Estimated by a model fitted to DFT

Calculations on W migration by the interstitial mechanism in YOF in R-3m (rhombohedral, charge 0) with ML-predicted r²SCAN yield a migration barrier of 1.71 eV.

Calculations on a carbon–nitrogen defect pair (C_N–N_i) in wurtzite GaN with ML-predicted HSE06 (remark: shallow levels aren't counted) yield a charge-state transition level (3+/2+) referenced to the VBM of 0.4 eV.

Calculations on migration of the vanadium interstitial in hexagonal La2O3 (q=+1) with surrogate r²SCAN yield a migration barrier of 1.34 eV.

Calculations on migration of the copper interstitial in θ-Al2O3 (q=+2) with surrogate r²SCAN yield a migration barrier of 0.32 eV.

Calculations on an antimony–tungsten defect pair (Sb_Si–W_Si) in diamond cubic Si in Fd-3m with surrogate HSE06 (remark: shallow levels aren't counted) yield a charge-state transition level (1+/0) referenced to the VBM of 0.98 eV.

Calculations on vacancy-mediated silicon diffusion on the zinc sublattice in zinc-blende ZnSe (q=0) with ML-predicted HSE06 yield a migration barrier of 2.17 eV.

Calculations on In on B's site next to interstitial H in BN in F-43m with ML-estimated HSE06 yield an E_bind for In_B⁰ + H_i¹⁻ ⇌ (In_B-H_i)¹⁻ (> 0 is attractive) of 0.55 eV.

Calculations on P on Ga's site next to S on O's site in β-Ga2O3 in C2/m with ML-predicted HSE06 (remark: shallow levels aren't counted) yield a charge-state transition level (4+/2+) referenced to the VBM of 1.03 eV.

With surrogate HSE06, we obtain for In on Hf's site next to La on Hf's site in HfZrO4 in Pc (an ordered alloy) an E_bind for In_Hf¹⁺ + La_Hf¹⁺ ⇌ (In_Hf-La_Hf)²⁺ (> 0 is attractive) of 0.83 eV.

Calculations on migration of the molybdenum interstitial in bixbyite Sc2O3 (q=+6) with ML-HSE06 yield a migration barrier of 2.46 eV.

Calculations on a magnesium–iron defect pair (Mg_In–Fe_i) in bixbyite In2O3 with ML-HSE06 yield an E_bind for Mg_In¹⁻ + Fe_i³⁺ ⇌ (Mg_In-Fe_i)²⁺ (> 0 is attractive) of 1.92 eV.

Calculations on an iron–fluorine defect pair (Fe_Zn–F_i) in B4 ZnO with estimated HSE06 yield an E_bind for Fe_Zn¹⁺ + F_i¹⁻ ⇌ (Fe_Zn-F_i)⁰ (> 0 is attractive) of 0.79 eV.

With estimated HSE06, we obtain for Hf on Ge's site next to Zn on Ge's site in α-quartz GeO2 in P3121 (remark: shallow levels aren't counted) a charge-state transition level (0/1-) referenced to the VBM of 2.16 eV.

Calculations on a molybdenum–hydrogen defect pair (Mo_Cd–H_i) in zinc-blende CdTe in F-43m with estimated HSE06 yield an E_bind for Mo_Cd⁰ + H_i¹⁻ ⇌ (Mo_Cd-H_i)¹⁻ (> 0 is attractive) of 0.39 eV.

With surrogate HSE06, we obtain for an aluminum–oxygen defect pair (Al_Zr–O_i) in m-ZrO2 an E_bind for Al_Zr¹⁻ + O_i²⁺ ⇌ (Al_Zr-O_i)¹⁺ (> 0 is attractive) of 1.58 eV.

With ML-estimated HSE06, we obtain for a silver–sodium defect pair (Ag_Hf–Na_i) in monoclinic HfO2 an E_bind for Ag_Hf¹⁺ + Na_i¹⁺ ⇌ (Ag_Hf-Na_i)²⁺ (> 0 is attractive) of 0.2 eV.

Calculations on a germanium–zinc defect pair (Ge_W–Zn_W) in 2H-WS2 with ML-estimated HSE06 (remark: shallow levels aren't counted) yield a charge-state transition level (0/1-) referenced to the VBM of 0.29 eV.

With ML-predicted HSE06, we obtain for an oxygen–palladium defect pair (O_C–Pd_C) in 3C-SiC in F-43m an E_bind for O_C²⁺ + Pd_C¹⁻ ⇌ (O_C-Pd_C)¹⁺ (> 0 is attractive) of 1.5 eV.

With ML-predicted HSE06, we obtain for a zirconium–vacancy defect pair (Zr_Ga–Va_In) in InGaZnO4 in P2/m (an ordered alloy) an E_bind for Zr_Ga¹⁺ + Va_In⁰ ⇌ (Zr_Ga-Va_In)¹⁺ (> 0 is attractive) of 0.21 eV.

Calculations on migration of the bismuth interstitial in zinc-blende BAs (q=+1) with ML-estimated r²SCAN yield a migration barrier of 1.81 eV.

Calculations on a silver–boron defect pair (Ag_Al–B_Al) in wurtzite AlN with ML-estimated HSE06 yield an E_bind for neutral defects (> 0 is attractive) of 0.64 eV.

Calculations on a copper–sulfur defect pair (Cu_Si–S_O) in low quartz (SiO2) with surrogate HSE06 yield an E_bind for Cu_Si³⁻ + S_O⁰ ⇌ (Cu_Si-S_O)³⁻ (> 0 is attractive) of 1.12 eV.

With surrogate HSE06, we obtain for N on Si's site next to Sr on Si's site in Si2N2O in Cmc21 (remark: shallow levels aren't counted) a charge-state transition level (1-/2-) referenced to the VBM of 3.68 eV.

Calculations on a niobium–phosphorus defect pair (Nb_Ga–P_As) in zinc-blende GaAs with ML-predicted HSE06 (remark: shallow levels aren't counted) yield a charge-state transition level (1+/0) referenced to the VBM of 0.61 eV.

Calculations on a gallium–sulfur defect pair (Ga_Sn–S_O) in rutile SnO2 in P42/mnm with ML-predicted HSE06 yield an E_bind for Ga_Sn¹⁻ + S_O⁶⁺ ⇌ (Ga_Sn-S_O)⁵⁺ (> 0 is attractive) of 3.68 eV.

With surrogate HSE06, we obtain for an arsenic–iron defect pair (As_C–Fe_i) in C in Fd-3m an E_bind for As_C¹⁺ + Fe_i⁰ ⇌ (As_C-Fe_i)¹⁺ (> 0 is attractive) of 0.35 eV.

With estimated HSE06, we obtain for a rhenium–copper defect pair (Re_In–Cu_i) in zinc-blende InP in F-43m an E_bind for Re_In²⁺ + Cu_i¹⁺ ⇌ (Re_In-Cu_i)³⁺ (> 0 is attractive) of -0.47 eV.

With ML-predicted HSE06, we obtain for a boron–carbon defect pair (B_Al–C_As) in zinc-blende AlAs in F-43m an E_bind for neutral defects (> 0 is attractive) of -0.37 eV.

With estimated r²SCAN, we obtain for Ta migration by the interstitial mechanism in Y3Al5O12 in Ia-3d (garnet, charge +2) a migration barrier of 1.26 eV.

With ML-predicted HSE06, we obtain for Se on Si's site next to interstitial Ge in zinc-blende SiGe in F-43m (an ordered alloy) an E_bind for Se_Si¹⁺ + Ge_i¹⁺ ⇌ (Se_Si-Ge_i)²⁺ (> 0 is attractive) of 0.47 eV.